# Learned estimates of DFT results

Compound, Symmetry, Theory, Result
monoclinic strontium mononitride (SrN), C2/m, ML-r2SCAN and HSE06, electronic permittivity 6.19
Sn in Cu at 800 K, -, ML-r²SCAN, free energy of segregation to grain boundaries -0.60 eV
rhombohedral Sc2SeS2, R-3m, ML-HSE06 + SOC, mean electron effective mass 0.78 electron masses
KCaAsO4, P21/m, ML-r²SCAN, mean electron effective mass 0.53 electron masses